Machine-learning estimates, not calculations

m-HfO2, F_O-Nb_Hf pair | estimated HSE06 | binding energy (positive if they attract) (F_O(-1) + Nb_Hf(-1) → F_O–Nb_Hf(-2)) 0.27 eV
wurtzite GaN (P63mc), Na substituting for Ga beside Hf on the Ga site | ML-predicted HSE06 | fixed-charge binding energy for Hf_Ga(+1) + Na_Ga(0) → Hf_Ga–Na_Ga(+1) 0.33 eV
zincite (ZnO), 1NN complex of N occupying one O site with the C_O substitutional defect | ML-predicted HSE06 | binding energy at E_F = mid-gap 1.73 eV
α-Al2O3, complex of substitutional N on the O site and W substituting for Al at nearest-neighbour separation | ML-predicted HSE06 | binding energy (positive if they attract) (N_O(+1) + W_Al(+3) → N_O–W_Al(+4)) -0.67 eV
monoclinic gallium(III) oxide, vanadium interstitial paired with gallium-site lithium | ML-hybrid DFT (HSE06) | pairing energy (positive if bound) for Li(Ga)[2-] + vanadium(i)[+] ⇌ (Li(Ga)–vanadium(i))[-] 1.7 eV
rutile SnO2 (P42/mnm), nearest-neighbor pair of Zn at a Sn site and Y replacing a Sn atom | ML-estimated HSE06 | binding energy with pair and constituents neutral 1.28 eV
Hf0.5Zr0.5O2 in hafnia's polar orthorhombic form, with Hf and Zr in alternate (001) planes, Zr vacancy next to a Be interstitial | surrogate HSE06 | binding energy (Fermi level at the conduction band's bottom) 0.91 eV
wurtzite AlN, Ca atom occupying an Al site paired with Se substituting for N | ML-estimated HSE06 | pair binding energy for a Fermi level at the valence band's top 1.7 eV
zinc-blende AlAs, extra N atom between lattice sites directly beside Te at a site normally held by As | surrogate HSE06 | binding energy with pair and constituents neutral 1.85 eV
4H-SiC, one La atom in place of a host C atom and an extra O atom between lattice sites on neighbouring sites | ML-predicted HSE06 | energy released by the reaction La_C(+3) + O_i(0) → La_C–O_i(+3) 1.78 eV
hafnon, HfSiO4, Na substituting for Hf paired with P replacing a Si atom | ML-estimated HSE06 | charge-conserving binding energy for Na_Hf(-1) + P_Si(+1) → Na_Hf–P_Si(0) 0.75 eV
zinc-blende GaAs (F-43m), As replacing a Ga atom next to Sn substituting for Ga | ML-estimated HSE06 | fixed-charge binding energy for As_Ga(+1) + Sn_Ga(+1) → As_Ga–Sn_Ga(+2) -0.25 eV
2H-WSe2 (P63/mmc), Mn substituting for W next to Li at an interstitial site | estimated HSE06 | equilibrium binding energy at mid-gap 0.25 eV
zinc-blende GaP (F-43m), nearest-neighbor pair of Mg in place of one Ga atom and C in place of one Ga atom | surrogate HSE06 | binding energy (positive if they attract) (C_Ga(-1) + Mg_Ga(-1) → C_Ga–Mg_Ga(-2)) 0.02 eV
α-quartz SiO2 (P3221), Y on Si's site next to interstitial C | estimated HSE06 | binding energy for all-neutral constituents 3.64 eV
diamond-cubic Ge, Cd_Ge-V_Ge complex | estimated HSE06 | pair binding energy for a Fermi level at the conduction band's bottom 0.43 eV